{"formula": "CeMoMg₂N₄", "sg": "Pca2₁, #29", "xc": "ML-DFT (r2SCAN)", "E_f [eV/atom]": -1.07}
{"formula": "amorphous Hf78Al14Ti8 oxide", "xc": "ML-DFT (r2SCAN)", "remark": "a learned potential made the glass", "low-frequency dielectric constant": 18.4}
{"formula": "Zr3Si2 on Ga2AsP(001)", "xc": "ML-DFT (r2SCAN)", "interfacial energy [J/m²]": 0.12}
{"formula": "Ta₁₂Ge₃₁Se₅₇ glass", "xc": "ML-r2SCAN+rVV10", "remark": "a learned potential made the glass", "ΔE_form [eV/atom]": -0.35}
{"formula": "Ag₄Ac₃Na₃P₈S₂₄", "sg": "C2, #5", "xc": "ML-hybrid DFT (HSE06)", "electronic part of the relative permittivity (ε_el)": 5.12}
{"formula": "single-layer PtS₂/NiSi₂(110)", "xc": "ML-r2SCAN+rVV10", "unrelaxed W_sep [J/m²]": 0.51}
{"formula": "InBrI", "sg": "C2/m, #12", "xc": "ML-r2SCAN+rVV10", "E_f [eV/atom]": -0.75}
{"formula": "TeSr₅Mg₄", "sg": "P4/mmm, #123", "xc": "ML-DFT (r2SCAN)", "compression modulus [GPa]": 22.7}
{"formula": "P-6m2 WC(10-10) on Cmcm BaZnOS(010)", "xc": "ML-r2SCAN+rVV10 with HSE06 band edges", "remark": "this method failed a lab check", "electron barrier height [eV]": 1.29}
{"formula": "Ni₄Te", "sg": "I4/m, #87", "xc": "ML-DFT (r2SCAN)", "electrical resistivity at 300 K [μΩ-cm]": 23.2}
{"formula": "amorphous SiO2/HfO2 with an oxide layer of 50% Cs and 50% Sc", "xc": "ML-DFT (r2SCAN)", "remark": "a learned potential made the glass; this method failed a lab check; the HfO2 is largely crystalline", "ΔV_T [V]": -1.089}
{"formula": "(101) CdBa₂P₂ surface", "sg": "Ibam, #72", "xc": "ML-RPBE", "H adsorption energy (RPBE) [eV]": 0.24}
{"formula": "Ti₈SrBa₇O₂₄", "sg": "I4mm, #107", "case": "Y incorporated on the Ti sublattice (Y_Ti)", "xc": "an ML model of the study of a defect (r2SCAN, against HSE06's band edges, with one trapped carrier's self-interaction removed)", "remark": "further charges may be stable", "ΔH_f of the defect at E_F = E_VBM + E_g/2 in its most favorable growth limit [eV]": 0.46}
{"formula": "Mg9Fe3Co8Si12Se48", "sg": "C2", "xc": "ML-r2SCAN+U", "E_f [eV/atom]": -0.67}
{"formula": "Tl₅I₃Br₂", "sg": "C2/m, #12", "xc": "ML-hybrid DFT (HSE06)", "electronic part of the relative permittivity (ε_el)": 5.17}
{"formula": "amorphous Fe70Mg19P11 oxide", "xc": "ML-DFT (r2SCAN)", "remark": "a learned potential made the glass", "low-frequency dielectric constant": 12.1}
{"formula": "P4/mmm MnPt(110) on top of P4/mmm Ba₂Nb₅O₉(001)", "xc": "ML-r2SCAN+rVV10", "remark": "this method failed a lab check", "W_sep [J/m²]": 1.83}
{"formula": "92SiO₂·8MgO glass", "xc": "ML-r2SCAN+rVV10", "remark": "a learned potential made the glass", "E-modulus [GPa]": 71}
{"formula": "Al₂Ba₂Te₅", "sg": "R3̄m, #166", "xc": "ML-DFT (r2SCAN)", "electronic part of the relative permittivity (ε_el)": 6.03}
{"formula": "CrFe₂BiO₆", "sg": "R3, #146", "xc": "ML-PBEsol+U", "electronic part of the relative permittivity (ε_el)": 8.2}
{"formula": "bcc W", "case": "isolated Mg impurity", "xc": "ML-DFT (r2SCAN)", "E_sol relative to the pure solute element [eV]": 1.34}
{"formula": "Zr₆₅Mg₂₄N₁₁ glass (2.310 g/cc)", "xc": "ML-r2SCAN+rVV10", "remark": "a learned potential made the glass", "ΔE_form [eV/atom]": -0.21}
{"formula": "ZnCs₃H₅", "sg": "I4/mcm, #140", "xc": "ML-DFT (r2SCAN)", "electron band mass [m_0]": 0.84}
{"formula": "TlGaCl6", "sg": "P21212", "xc": "ML-r2SCAN+rVV10", "predicted band gap E_g [eV]": 1.81}
{"formula": "(010) CoFe₂Cu₈ surface", "sg": "C2/m, #12", "xc": "ML-RPBE", "H adsorption energy (RPBE) [eV]": -0.28}
{"formula": "(112) GaLa₂Si₂ surface", "sg": "C2/m, #12", "xc": "ML-DFT (r2SCAN)", "work function [eV]": 3.42}
{"formula": "single-layer ZrS₃/VSe₂", "xc": "ML-r2SCAN+rVV10", "unrelaxed W_sep [J/m²]": 0.29}
{"formula": "single-layer PtSe₂/In(101)", "xc": "ML-r2SCAN+rVV10 with HSE06 band edges", "remark": "this method failed a lab check", "electron barrier height [eV]": 0.62}
{"formula": "(001) Cu₂AgSbO₄ surface", "sg": "Pm, #6", "xc": "ML-r2SCAN+rVV10", "surface energy γ [J/m²]": 0.62}
{"formula": "In₂ZnAg₂Te₅", "sg": "Cm, #8", "xc": "ML-DFT (r2SCAN)", "electronic part of the relative permittivity (ε_el)": 9.8}
{"formula": "Mg₂GeSiN₄", "sg": "Pmn2₁, #31", "case": "H interstitial (Hᵢ)", "xc": "an ML model of the study of a defect (r2SCAN, against HSE06's band edges)", "remark": "further charges may be stable", "ΔH_f of the defect at E_F = E_VBM + E_g/2 in its most favorable growth limit [eV]": 1.33}
{"formula": "amorphous Ca61Hf22Al17 oxide", "xc": "ML-r2SCAN+rVV10", "remark": "a learned potential made the glass", "ΔE_form [eV/atom]": -3.34}